These calculated values have been blurred a little, so none is exact

Compound & Symmetry & Case & Method & Remark & Result \\
\hline
monoclinic HfO2 & P21/c & O_i defect immediately neighbouring one O atom in an interstitial position & approximate HSE06 & O_i–O_i(0) is lower with its parts further apart & 0/-2 thermodynamic level (from VBM) 2.45 eV \\
wurtzite GaN & - & Mn_Ga substitution next to a H_i interstitial & approximate HSE06 & - & thermodynamic charge transition level (+2/+1) from the valence band 0.31 eV \\